Compound & Space group & Functional & Largest phonon frequency in the Brillouin zone [cm^-1] \\
\hline
ZrSb & P6$_{3}$/mmc & ML-DFT-r2SCAN & 227 \\